A fitted model's guesses for possibly hypothetical materials (not first-principles results).

We ran ML-r²SCAN+rVV10 on MgZnBi in P-3m1 and found that its bare plasma frequency ω_pl is 3.45 eV. When Au12 Ba3 In8 Ti3 Zn16 in I4/mmm, #139 is calculated with ML-r2SCAN, the r2SCAN plasma frequency is 3.12 eV.